Within ML-DFT (r2SCAN), the (10-11) facet of Chevrel-phase NaMo6Se8 is found to have a work function of 4.83 eV.
Cu2GaAlO2(PO4)2 (P21) was studied in ML-DFT (r2SCAN), where its hole mass equals 17.2 m_e.